Estimates from a network trained on simulations for possibly hypothetical materials (not calculations).

We ran an ML model of a learned potential on Ga$_{0.13}$Ge$_{0.33}$Se$_{0.54}$ glass and found that its density (d) is 4.67 g/cm³. When AlSiO$_x$N$_y$ glass (Al:Si = 65:35, O:N = 89:11) is calculated with an ML model of a learned potential, the density (d) is 2.74 g/cm³. When Ge$_{0.21}$Si$_{0.25}$Te$_{0.33}$S$_{0.21}$ glass is calculated with an ML model of a learned potential, the density (d) is 3.74 g/cm³. When Si$_{0.12}$As$_{0.22}$Se$_{0.66}$ glass is calculated with an ML model of a learned potential, the density (d) is 3.77 g/cm³. When Si$_{0.9}$Mg$_{0.1}$O$_{1.9}$ glass is calculated with an ML model of a learned potential, the density (d) is 2.23 g/cm³. When Ga$_{0.16}$Ge$_{0.09}$Te$_{0.75}$ glass is calculated with an ML model of a learned potential, the density (d) is 5.37 g/cm³. We ran an ML model of a learned potential on Si$_{0.28}$Te$_{0.28}$Se$_{0.13}$S$_{0.31}$ glass and found that its density (d) is 3.04 g/cm³. When amorphous Y35Mg34Ta31 oxide is calculated with an ML model of a learned potential, the density (d) is 5.77 g/cm³. We ran an ML model of a learned potential on Ta$_{0.28}$As$_{0.23}$Se$_{0.13}$S$_{0.36}$ glass and found that its density (d) is 5.11 g/cm³. When Ba$_{0.61}$Ga$_{0.3}$Al$_{0.09}$O$_{1.195}$ glass is calculated with an ML model of a learned potential, the density (d) is 4.73 g/cm³. We ran an ML model of a learned potential on SiYMgO$_x$N$_y$ glass (Si:Y:Mg = 71:17:12, O:N = 89:11) and found that its density (d) is 2.95 g/cm³. When Si$_{0.54}$Se$_{0.46}$ glass is calculated with an ML model of a learned potential, the density (d) is 3.22 g/cm³. We ran an ML model of a learned potential on Ta$_{0.23}$Ga$_{0.18}$Te$_{0.23}$Se$_{0.36}$ glass and found that its density (d) is 5.51 g/cm³. We ran an ML model of a learned potential on Si$_{0.47}$La$_{0.3}$Ta$_{0.23}$O$_{1.965}$ glass and found that its density (d) is 4.88 g/cm³. We ran an ML model of a learned potential on Si$_{0.06}$Te$_{0.66}$S$_{0.28}$ glass and found that its density (d) is 4.83 g/cm³. We ran an ML model of a learned potential on amorphous As89Sc11 oxide and found that its density (d) is 3.52 g/cm³. We ran an ML model of a learned potential on amorphous Si90Ti10 oxynitride with 12% N and found that its density (d) is 2.37 g/cm³. We ran an ML model of a learned potential on Si$_{0.52}$Al$_{0.38}$Mg$_{0.1}$O$_{1.71}$ glass and found that its density (d) is 2.47 g/cm³. We ran an ML model of a learned potential on amorphous As15Ge16Se54Te15 and found that its density (d) is 4.33 g/cm³. We ran an ML model of a learned potential on amorphous Sb76La20Ru4 oxide and found that its density (d) is 4.82 g/cm³. When Ge$_{0.13}$Sb$_{0.1}$Te$_{0.7}$S$_{0.07}$ glass is calculated with an ML model of a learned potential, the density (d) is 5.44 g/cm³. We ran an ML model of a learned potential on Al$_{0.78}$Ta$_{0.22}$O$_{1.72}$ glass and found that its density (d) is 4.41 g/cm³. When Si$_{0.52}$Y$_{0.39}$Al$_{0.09}$O$_{1.76}$ glass is calculated with an ML model of a learned potential, the density (d) is 3.52 g/cm³. When Si$_{0.61}$Ta$_{0.33}$Sc$_{0.06}$O$_{2.135}$ glass is calculated with an ML model of a learned potential, the density (d) is 3.87 g/cm³. When ScSiSrTiO$_x$N$_y$ glass (Sc:Si:Sr:Ti = 41:33:15:11, O:N = 75:25) is calculated with an ML model of a learned potential, the density (d) is 3.58 g/cm³. When amorphous Ge17Sb12Te71 is calculated with an ML model of a learned potential, the density (d) is 5.62 g/cm³. When Sc$_{0.07}$As$_{0.2}$Sb$_{0.24}$Te$_{0.45}$Se$_{0.04}$ glass is calculated with an ML model of a learned potential, the density (d) is 5.57 g/cm³. We ran an ML model of a learned potential on SiYTiO$_x$N$_y$ glass (Si:Y:Ti = 52:42:6, O:N = 73:27) and found that its density (d) is 3.89 g/cm³. We ran an ML model of a learned potential on amorphous Si11Ge10S79 and found that its density (d) is 1.95 g/cm³. When amorphous Ge35Sc11Te38Se16 is calculated with an ML model of a learned potential, the density (d) is 4.97 g/cm³. When Si$_{0.75}$Sc$_{0.22}$Ti$_{0.03}$O$_{1.89}$ glass is calculated with an ML model of a learned potential, the density (d) is 2.43 g/cm³. When Si$_{0.65}$Ta$_{0.18}$Sc$_{0.17}$O$_{2.005}$ glass is calculated with an ML model of a learned potential, the density (d) is 3.32 g/cm³.